ML-r2SCAN predicts that Ti2Nb2O2GaGe (P-4m2) has a unscreened plasma energy of free electrons of 3.42 eV.

ML-r2SCAN predicts that neutral V_Cd in CaCd2ZnO4 (Pmn2_1) has a change of the net moment by a vacancy of 1.190 μB.